Estimated by a model fitted to DFT

compound; functional; remark; work of separation [J/m²]
Fm-3m LaH2(111) on Pnnm NiSb2(010); ML-r2SCAN+rVV10; -; 1.5
Imm2 Cu2GeTe3(101) on Cmcm CaPtO3(010); ML-r2SCAN+rVV10; this method failed a lab check: work of separation; 1.4